| Crystal | Space group | Theory | Result |
|---|---|---|---|
| Sc2TaAlAg2O8 | P21/c | ML-r²SCAN | hole mass 3.3 m_e |
| Na$_2$TmTlF$_8$ | Immm | ML-r²SCAN+rVV10, averaged at 300 K | mean hole mass 4.5 mₑ |
| K$_3$Sr$_2$OsO$_6$ | C2/m | ML-r²SCAN | hole mass 10.8 m_e |
| LiHgBr$_3$ | C2/c | ML-r²SCAN+rVV10 | hole mass 2.05 m_e |